compound & space group & theory & hole effective mass m_h* [m_0] \\
\hline
Li2CuCl4 & Imma & ML-r2SCAN+rVV10 & 3.3 \\
Fr3Sr2NpSe2O4 & P312 & ML-r²SCAN & 13.0 \\